Surrogate-model predictions

Within ML-predicted r2SCAN+rVV10, tetragonal AgGaSe2(101)/tetragonal FeGa3(101) is found to have an interface separation energy of 1.45 J/m².